{"formula": "Li2MgSnSe4", "sg": "R-3", "xc": "ML-r2SCAN and r2SCAN+rVV10", "ε_inf": 5.31}
{"formula": "Sr3W2O9", "sg": "P63/mmc", "xc": "ML-HSE", "ε_inf": 3.74}
{"formula": "GeSi35C36", "sg": "P3m1", "xc": "ML-HSE", "ε_inf": 6.42}
{"formula": "NaCu(SeO4)F", "sg": "C2/c", "xc": "ML-r2SCAN and HSE06", "ε_inf": 2.74}
{"formula": "CaPtSiO5", "sg": "P212121", "xc": "ML-r2SCANh", "ε_inf": 4.47}
{"formula": "IrSeF", "sg": "P3m1", "xc": "ML-HSE", "ε_inf": 7.79}
{"formula": "K2Sc2Te3S4", "sg": "P1", "xc": "ML-HSE", "ε_inf": 7.04}
{"formula": "K2VO4", "sg": "I4/mmm", "xc": "ML-PBEsol+U", "ε_inf": 3.89}
{"formula": "Al24In10BP35", "sg": "P-42m", "xc": "ML-HSE", "ε_inf": 7.74}
{"formula": "TbAsO4", "sg": "P1", "xc": "ML-HSE", "ε_inf": 3.30}
{"formula": "ZnScGaO4", "sg": "R3m", "xc": "ML-HSE", "ε_inf": 3.75}
{"formula": "Li8HfAg2Ge11O29", "sg": "P2", "xc": "ML-HSE", "ε_inf": 3.08}
{"formula": "Na2BaPbO4", "sg": "I-42m", "xc": "ML-r²SCAN", "ε_inf": 3.73}
{"formula": "Ir2(SO4)3", "sg": "R-3", "xc": "ML-r²SCAN", "ε_inf": 3.67}
{"formula": "Zr2O2SeS", "sg": "P-1", "xc": "ML-r²SCAN", "ε_inf": 7.34}
{"formula": "alpha-CdCrO4", "xc": "ML-HSE", "ε_inf": 3.64}